# Learned estimates of DFT results for possibly hypothetical materials

- Li5 O16 W4 Y1 (space group No. 88): ML-r2SCAN meta-GGA me*[001] 8.8 m_0
- Bi12 Mn3 S24 Tm1 (space group No. 148): ML-r2SCAN meta-GGA cohesive energy per atom with spin-orbit coupling (SOC) 3.11 eV per atom
- Be2 Ge1 O4 (space group No. 227): ML-r2SCAN meta-GGA infrared intensity sum 5419 km/mol
- Cd1 Ir1 Ti2 (space group No. 123): ML-r2SCAN meta-GGA Young's modulus E 168 GPa
- O1 Si3 (space group No. 139): ML-r2SCAN meta-GGA average phonon wavenumber 353 cm⁻¹
- film of cubic K₂S(111) on orthorhombic YCrO₃(100), fit 2: ML-r2SCAN+rVV10 minimum interfacial distance 2.54 Å
- CsSrInCl6 (space group P-31c): ML-r2SCAN+rVV10 predicted Eg (direct) 4.59 eV
- Ac3 In1 Mn1 S7 (space group No. 173): ML-r2SCAN and HSE06 max. piezo charge constant d (shear mode) 42 pC/N